* Y₆PdAs₂Te₃ (C2/m): ML-DFT-r2SCAN resistivity times mean free path along worst axis 48.5 ×10⁻¹⁶ Ω m²
* Y₇GaGe₂Ru₃Pt₃ (Amm2): ML-DFT-r2SCAN resistivity times mean free path along worst axis 54 ×10⁻¹⁶ Ω m²